Estimates, from a fitted model

Each compound, then its ML-estimated isotropic shear modulus [GPa]
Fe$_3$V: 90
Ag2CSe: 13
ZrSF$_4$: 17
EuAl2P2 (P63/mmc): 44
Pt$_3$Mn$_2$S$_{10}$: 33
Cr$_2$GeN (P6$_3$/mmc, hexagonal): 80
Ti1.3Ni0.7: 48
Zn$_9$Mn$_3$Tb$_2$Sb$_7$: 31
Gd$_6$BiS$_4$: 38
Sn$_3$Ga: 18
La$_{0.95}$Ba$_{0.05}$: 13
Ca2ZrGeO6: 100
SiPbF$_6$: 26
Ti$_{5.024}$Si$_{2.528}$Al$_{0.3584}$Mg$_{0.0896}$: 90
O$_4$N: 5.6
Mn$_{0.9}$Ni$_{0.1}$: 73